Crystal & Symmetry & System & Functional & Remark & Result \\
\hline
cubic RbF (100) deposited on cubic Cu$_{3}$TaTe$_{4}$ (110) & - & - & ML-r2SCAN+rVV10 & this method failed a lab check & work of separation 0.4 J/m² \\
AgCa$_{2}$LaO$_{12}$Ti$_{4}$ & I4/mmm & - & ML-DFT-HSE06 & - & formation energy -3.1 eV per atom \\
Sr3InAlSn2 & Imm2 & - & ML-DFT-r2SCAN & - & formation energy -0.7 eV per atom \\
Aea2 Si2CN4(100) on Fm-3m BaF2(110) & - & - & ML-r2SCAN+rVV10 & this method failed a lab check & work of separation 0.9 J/m² \\
Al$_{0.3125}$Ga$_{0.6875}$As$_{0.9375}$P$_{0.0625}$/In$_{0.125}$Al$_{0.6875}$Ga$_{0.1875}$P heterojunction on a (001) Si$_{0.28125}$Ge$_{0.71875}$ substrate & - & - & ML-HSE06+SOC & this method failed a lab check & hole barrier from the first layer into the second 0.6 eV \\
N$_{2}$Ti$_{2}$V & Immm & - & ML-DFT-r2SCAN & - & formation energy -1.6 eV per atom \\
non-crystalline Zn$_{69}$Ge$_{31}$ & - & - & ML-r2SCAN+D3 & a learned potential made the glass & estimated gap without tail states 1.9 eV \\
ClFFe$_{2}$H$_{4}$O$_{4}$ & P1 & - & ML-DFT-HSE06 & - & electronic permittivity 3.2 \\
C$_{14}$H$_{32}$Br$_{6}$Ta$_{2}$Se & P$\bar{1}$ & - & ML-r2SCAN+rVV10 & - & mean electron effective mass 16 electron masses \\
rhombohedral RbLaO$_{2}$ (0001) deposited on rhombohedral Al$_{2}$O$_{3}$ (0001) & - & - & ML-r2SCAN+rVV10 & this method failed a lab check & work of separation 1.0 J/m² \\
GaAs$_{0.375}$Sb$_{0.625}$/In$_{0.8125}$Al$_{0.1875}$As$_{0.875}$Sb$_{0.125}$ heterojunction on a (110) GaSb substrate & - & - & ML-HSE06+SOC & this method failed a lab check & hole barrier from the first layer into the second 0.4 eV \\
LuNbSe3 & Cm & - & ML-r2SCAN+rVV10 & - & estimated band gap 0.1 eV \\
Fe5Si3 on Ge(001) & - & - & ML-r2SCAN with HSE06 band edges & this method failed a lab check & electron barrier 0.6 eV \\
BiIn$_{5}$Se & P2$_{1}$/m & (100) slab & ML-RPBE & - & adsorption energy of N by RPBE 1.4 eV \\
EuCaSbF & P4/nmm & - & ML-DFT-r2SCAN & without LO-TO splitting & highest zone-center phonon frequency 261 cm⁻¹ \\
amorphous Mg71Si29 oxynitride with 50% N & - & - & ML-r2SCAN+rVV10 & a learned potential made the glass & Young's modulus 145 GPa \\